Predictions of a model fitted to DFT for real and hypothetical materials.

Calculations on monoclinic Hf<sub>7</sub>Zn<sub>3</sub>Pd<sub>3</sub>Ru<sub>4</sub> (P2/m) with ML-r2SCAN yield a density of states at the Fermi level of 0.40 per eV per atom. Calculations on BaGa4Co2SnRh2 (P-3) with ML-r2SCAN yield a density of states at the Fermi level of 0.42 per eV per atom.